Machine-learning estimates for real and hypothetical materials.

TaB₁₂ (space group Fm3̄m), (B_Ta + Ta_B) defect complex, charge: 0 by ML-r2SCAN → E_f (close antisite pair) 5.78 eV
Fe₃Pd₄ (space group I4/mmm), (Pd_Fe + Fe_Pd) defect complex, charge: 0 by ML-r2SCAN → E_f (close antisite pair) 0.18 eV
Co3S4 (space group P63/m), Co and S on each other's sites, charge: 0 by ML-r2SCAN → E_f (close antisite pair) 5.28 eV
Al3Pt5 (space group Ibam), Pt and Al on each other's sites, charge: 0 by ML-r2SCAN → E_f (close antisite pair) 1.74 eV
CuTi₅Te₁₀ (space group Cm), (Ti_Te + Te_Ti) defect complex, charge: 0 by ML-r2SCAN → E_f (close antisite pair) 3.68 eV
ScGa₂Sn (space group P4/mmm), (Sn_Ga + Ga_Sn) defect complex, charge: 0 by ML-r2SCAN → E_f (close antisite pair) 0.28 eV
YNi₂Si (space group Pnma), (Ni_Si + Si_Ni) defect complex, charge: 0 by ML-r2SCAN → E_f (close antisite pair) 1.70 eV
Ti₃CoAl₂O (space group Fd3̄m), (Al_Co + Co_Al) defect complex, charge: 0 by ML-r2SCAN → E_f (close antisite pair) 1.22 eV
ordered W₀.₅Mo₀.₅ (space group P1̄), (Mo_W + W_Mo) defect complex, charge: 0 by ML-r2SCAN → E_f (close antisite pair) -0.06 eV
Zn₃RhMg₅ (space group P6̄2m), (Mg_Rh + Rh_Mg) defect complex, charge: 0 by ML-r2SCAN → E_f (close antisite pair) 1.22 eV
rooseveltite (BiAsO₄), (As_Bi + Bi_As) defect complex, charge: 0 by ML-r2SCAN → E_f (close antisite pair) 4.11 eV
La₃AuSn₃ (space group C2/m), (La_Au + Au_La) defect complex, charge: 0 by ML-r2SCAN → E_f (close antisite pair) 2.80 eV